Compound & Symmetry & Case & Functional & Remark & (0/-1) level relative to the valence band maximum [eV] \\
\hline
Dy(IO3)3 (dysprosium iodate) & P21/c, no. 14 & La_Dy center & ML-DD-RSH-CAM & further charges may be stable; 4f levels left out & 4.8 \\